# Learned estimates of DFT results for known or invented materials (not first-principles results)

Co3 Ni3 Ru2 Y4 (space group R3m) / ML-DFT (r2SCAN) / ħω_p: 2.24 eV
Co1 Si4 Sr1 Zn2 (space group P-4m2) / ML-DFT (r2SCAN) / ħω_p: 4.20 eV
NaZrGe (space group I4/mmm) / ML-DFT (r2SCAN) / Drude plasma frequency calculated with r2SCAN: 2.82 eV
Au2 Co1 Ru1 (space group P4/mmm) / ML-DFT (r2SCAN) / ħω_p: 5.31 eV
Cu1 Ir1 Sr6 (space group Amm2) / ML-r2SCAN+rVV10 / ħω_p: 2.20 eV
HfNiGa (space group P-1) / ML-DFT (r2SCAN) / ħω_p: 3.05 eV
Ce2 In6 La3 Pd3 Rh3 (space group P4/nmm) / ML-DFT (r2SCAN) / ħω_p: 2.47 eV
Ge3 Ho8 S1 Se4 (space group R-3m) / ML-r2SCAN+rVV10 / ħω_p: 3.79 eV
Cu2 La2 Ni7 P6 (space group C2/m) / ML-DFT (r2SCAN) / ħω_p: 3.11 eV
Al4 Ba1 Zn9 (space group I4/mcm) / ML-DFT (r2SCAN) / ħω_p: 4.01 eV
Cr2 Ru1 V2 (space group Pmm2) / ML-DFT (r2SCAN) / ħω_p: 3.85 eV
Au4 Ba1 In4 (space group P42/nmc) / ML-DFT (r2SCAN) / ħω_p: 4.50 eV
Ag2 Al1 Mg6 (space group Immm) / ML-DFT (r2SCAN) / ħω_p: 4.84 eV
Ag1 Mg8 Rh2 (space group Cmmm) / ML-DFT (r2SCAN) / ħω_p: 5.05 eV
ordered YAu2Ga1.5Al0.5 (space group P321) / ML-DFT (r2SCAN) / ħω_p: 4.91 eV
Ge1 Sn3 Zr5 (space group P63/mcm) / ML-DFT (r2SCAN) / ħω_p: 2.81 eV